Estimated by a model fitted to DFT

Crystal	System	Theory	Migration barrier [eV]
diamond-cubic C	Va_C-mediated O_C diffusion, q=0	surrogate r2SCAN meta-GGA	6.07
rutile SnO₂	migration of the antimony interstitial, q=+1	ML-estimated HSE06 hybrid DFT	0.87
bixbyite In₂O₃	migration of the nickel interstitial, q=+1	surrogate HSE06 hybrid DFT	0.62
3C-SiC	Va_Si-mediated O_Si diffusion, q=0	surrogate r2SCAN meta-GGA	5.23